# Learned estimates of DFT results (not simulated directly)

| Formula | Symmetry | System | Method | Remark | Result |
|---|---|---|---|---|---|
| Bi3GdSe6 | No. 11 | (100) surface plane, from the bulk band edges | ML-DFT-HSE06 | - | ionization energy 5.16 eV |
| hexagonal cadmium sulfide (11-20)/titanium monoboride (001) interface | - | - | ML-r2SCAN+rVV10 | this method failed a lab check | interfacial work of separation 2.27 J m-2 |
| amorphous In40Ge28S24Zr8 oxide | - | - | ML-DFT-r2SCAN | a learned potential made the glass | static relative permittivity 10.5 |
| gallium nitride–amorphous yttrium niobate interface | - | - | ML-r2SCAN with hybrid band edges | a learned potential made the glass; this method failed a lab check | conduction band step from GaN to YNbO4 1.09 eV |
| K2CO3 | No. 64 | - | ML-r2SCAN+U | - | estimated electronic band gap 4.65 eV |
| monolayer ZrNCl on 1T-TaSe2 | - | - | ML-r2SCAN+rVV10 with HSE06 band edges | this method failed a lab check | Φ_Bn 0.43 eV |
| Cs4BaSiNi3Se4S4 | P3m1 | (21-30) surface, from the bulk band edges | ML-r2SCAN+rVV10 | - | ionization energy 3.72 eV |
| Dy4MnGa2Cu7Ru2 | P4/mmm | - | ML-DFT-r2SCAN | 4f levels left out | estimated electronic band gap 0.00 eV |
| a-Ge32As7Sb21Se40 (at.%) | - | - | ML-DFT-HSE06 | a learned potential made the glass | estimated bandgap without tail states 1.53 eV |
| BaPbV2O7 | No. 7 | at 300 K | ML-DFT-r2SCAN | - | isotopically pure κ_ph 0.95 W m-1 K-1 |
| amorphous Sb29Ge19Si29Te23 | - | - | ML-r2SCAN+rVV10 | a learned potential made the glass | formation energy per atom 0.12 eV/atom |
| Ba2MgAs2 | P21/c | - | ML-DFT-r2SCAN | - | ε_∞ (r2SCAN) 7.76 |
| barium zinc fluoride (010)/silicon (110) heterojunction, coincidence cell 2 | - | - | ML-r2SCAN+rVV10 with HSE06 band edges | - | valence band step from Si to BaZnF4 -5.22 eV |
| cadmium selenide (10-10) contacted by rhodium monotelluride | - | - | ML-DFT-r2SCAN | - | interfacial energy per unit area (γ_int) 0.46 J m-2 |
| ordered Ta0.5Nb0.5Os | No. 225 | (110) surface plane | ML-DFT-r2SCAN | - | surface energy per unit area 2.19 J m-2 |
| Cs2P3 (001) with a cobalt monosilicide (100) overlayer | - | - | ML-r2SCAN+rVV10 with HSE06 band edges | this method failed a lab check | Φ_Bn 1.36 eV |
| Cs3KO | No. 194 | (10-13) surface plane | ML-DFT-r2SCAN | - | surface energy per unit area 0.05 J m-2 |
| a-Si0.81Ti0.19O0.62N0.92 | - | - | ML-r2SCAN with HSE06's shift | a learned potential made the glass; this method failed a lab check | estimated E_Tauc 3.43 eV |
| CuZn3Ni36O40 | No. 2 | - | ML-DFT-r2SCAN | - | rigidity modulus 99 GPa |
| amorphous silica covered by SrCu | - | - | ML-DFT-r2SCAN | a learned potential made the glass; this method failed a lab check | WF_eff 2.93 eV |
| copper vanadium selenide (110) with a tantalum diboride (0001) overlayer | - | - | ML-r2SCAN+rVV10 with HSE06 band edges | this method failed a lab check | Φ_Bn 0.56 eV |
| BST50 (100) [perovskite (110)] with an ErMg (110) overlayer | - | - | ML-r2SCAN+rVV10 with HSE06 band edges | this method failed a lab check; 4f levels left out | Φ_Bn 0.04 eV |
| c-BN (110) contacted by titanium monosulfide | - | - | ML-r2SCAN with HSE06 band edges | this method failed a lab check | Φ_Bn 3.04 eV |
| amorphous silica covered by Co3Mo | - | - | ML-DFT-r2SCAN | a learned potential made the glass | work of separation W_sep without relaxation 1.10 J m-2 |